Read every value below as a machine-learned estimate of what the stated method would give, not as a calculation or measurement. Some random noise has been added.

In this work, the impurity-modified work of separation for ruthenium aluminide (110) on rhenium diboride-structured rhenium diboride (11-20) with 8.0e14 Zr atoms per square centimetre between them (remark: not checked against measurements) at the surrogate r²SCAN level is about 3.1 J/m^2.
With the surrogate r2SCAN+rVV10 functional, the film-substrate work of separation (including relaxation, with the impurity remaining on the surface where it is more stable) for an overlayer of palladium(111) on hafnium oxide (210) (polar orthorhombic hafnia type) with 1 ML of S at the buried interface (remark: this method failed a lab check: a work of adhesion's change between two substrates) works out to 0.88 J/m^2.
In this work, the work of separation (relaxed separated slabs minus the joined interface, per unit area, with the impurity on its preferred side) for anti-CdI2-structured diniobium carbide (01-12) coated with gold(001), with an amount of O equivalent to 0.43 ML at the boundary (remark: this method has passed no lab check, and failed one on pairs that react) at the surrogate r2SCAN+rVV10 level is 1.6 J/m^2.
Evaluating the relaxed adhesion energy (work per area to split the interface, minimized over which surface keeps the impurity) for Ti-terminated Mn5Si3-structured pentatitanium trisilicide (0001) covered first with Cl at a coverage of 0.42 ML and then with silver(001) (remark: this method has passed no lab check, and failed one on pairs that react) with surrogate r2SCAN+rVV10 gives 0.8 J/m^2.
According to surrogate r²SCAN, the relaxed interfacial work of separation for the antimony(0001)/FeB-structured titanium monosilicide (210) stack with 4.8e14 atoms/cm² of C between the layers (remark: not checked against measurements) equals 0.4 J/m^2.
For the relaxed separation energy per unit area for the titanium nitride (001)/N-terminated ε-Fe2N-structured ditantalum nitride (-12-11) interface after the addition of N at 13.7 atoms per nm² (remark: not checked against measurements), the surrogate r²SCAN value is 0.05 J/m^2.
What does surrogate r²SCAN give for the relaxed separation work of niobium(110) in contact with A-type sesquioxide-structured lanthanum oxide (0001) across an interface containing S at an areal density of 8.6 nm^-2 (remark: not checked against measurements)? 0.2 J/m^2.
Evaluating the work of adhesion (energy per area to part the interface into relaxed surfaces, leaving the impurity where the energy is lower) for a layer of silver(001) on a substrate of anti-rutile-structured dititanium nitride (101) with 4.7 B atoms per square nanometre sandwiched between them (remark: not checked against measurements) with surrogate r²SCAN gives 2.0 J/m^2.
Q: What is the surrogate r²SCAN relaxed work of separation (cost per unit area of detaching the film, with the impurity on the more favourable face) for cobalt aluminide (110) on rhombohedral MoB2-structured molybdenum diboride (01-12) with Cr impurities at 1.4e15 cm⁻² where the two meet (remark: not checked against measurements)? A: about 3.63 J/m^2.
The surrogate r²SCAN result for the relaxed work of separation (impurity left on the energetically preferred surface) of tantalum nitride (110) (rock salt type) covered first with O impurities at 1.1e15 cm⁻² and then with cobalt(0001) (remark: not checked against measurements) is 0.90 J/m^2.
Result for an overlayer of CuAu(101) on rutile-structured tin dioxide (101) with 9.6 atoms/nm² of Ti at the buried interface (remark: this method failed a lab check: a work of adhesion's change between two substrates), surrogate r2SCAN+rVV10 level, relaxed separation work: 2.3 J/m^2.
